These calculated values have been blurred a little, so none is exact.

The entry for the Ge-Sc pair (Ge_Ga–Sc_Ga) in GaN records the approximate r²SCAN E_b ((Ge_Ga–Sc_Ga)^1+ from Ge_Ga^1+ + Sc_Ga^0, > 0 is attractive) as 0.02 eV.
[approximate r²SCAN] The band alignment shift δ(E_Ge − E_Si) for carbon occupying Ge or Si lattice sites at the interface of germanium on (110)-oriented silicon (areal density 1.59 × 10¹⁴ cm⁻²) is -0.01 eV.
The value we adopt for the approximate r2SCAN with HSE06 band edges n-SBH of Nb5Sb4 on a Ge(111) substrate (remark: this method failed its lab check) is about 0.24 eV.
In this work, the (2-/1-) charge transition level below the CBM for the Hf-Ti pair (Hf_Zr–Ti_Zr) in monoclinic ZrO2 (No. 14) at the approximate HSE06 level is -0.18 eV.
Question: For Cl on O's site next to Sc on Zr's site in monoclinic ZrO2 (P21/c), what is the (1-/0) charge transition level above the VBM in approximate r²SCAN? Answer: about 4.67 eV.
We consider the F-H pair (F_i–H_i) in Si, for which the approximate HSE06 E_b (neutral defects, > 0 is attractive) is 1.74 eV.
Within the approximate HSE06 approximation, the (1+/2+) charge transition level above the VBM for a defect pair of a substitutional Cl impurity at the C site and a substitutional vanadium impurity at the Si site in 4H-SiC (No. 186) takes the value 2.29 eV.
Method: approximate r2SCAN+rVV10; property: reversible work per unit area to separate the interface into two free surfaces; structure: Cu(111) on PbF2(111) (fluorite structure) (remark: this method failed a lab check: a work of adhesion's change between two substrates); value: 0.78 J m-2.
In the approximate HSE06 + spin-orbit coupling description of substitutional B on Si site 1 (3 Co and 2 Si neighbors) in layer 1 of the a-Co0.50Si0.50/Si interface (sample 1), the ΔE_seg (bulk reference) is -0.22 eV.
Applied to In0.375Ga0.625As/In0.375Al0.625As0.9375Sb0.0625 on AlAs0.5625Sb0.4375(001), approximate HSE06 + spin-orbit coupling gives the hole barrier from In0.375Ga0.625As into In0.375Al0.625As0.9375Sb0.0625 as about 0.36 eV.
When Re migration by the vacancy mechanism in Co (P63/mmc, hcp, on Co's site, paired with a vacancy of Co) is treated with approximate r²SCAN, the energy barrier for three-dimensional migration is 0.81 eV.
We report the approximate r2SCAN+rVV10 with HSE06 band edges p-SBH for rhombohedral Bi(0001)/cubic AlAs(110) (remark: this method failed a lab check: a barrier's change between two metals on one substrate) as 1.02 eV.
Turning to vacancy-assisted diffusion of substitutional Ge on B sites in BAs (No. 216, zinc-blende, charge state -2), the approximate r²SCAN energy of the highest-lying transition state in which the impurity atom moves amounts to about 1.6 eV.
Based on approximate r²SCAN, the metastable (1-/0) charge transition level above the VBM for the N-F pair (N_O–F_i) in monoclinic ZrO2 (No. 14) (remark: N_O–F_i(0) can rearrange into a lower defect; N_O–F_i can rearrange into a lower defect) is estimated at about 2.7 eV.
The approximate HSE06 functional places the E_b (neutral defects, > 0 is attractive) for the F-Hf pair (F_O–Hf_In) in bixbyite In2O3 (No. 206) at about -0.79 eV.
